formula, space group, theory, Fermi-level DOS including spin-orbit effects [per eV per atom]
Pt2AsTe, No. 187, ML-r2SCAN meta-GGA, 0.567
YLaPtCu, No. 38, ML-r2SCAN meta-GGA, 0.74